Surrogate-model predictions

{"formula": "monoclinic HfO2", "case": "Cd_Hf-N_i pair", "xc": "ML-predicted HSE06", "remark": "shallow levels aren't counted", "transition level above valence band (+3/+1) [eV]": 0.49}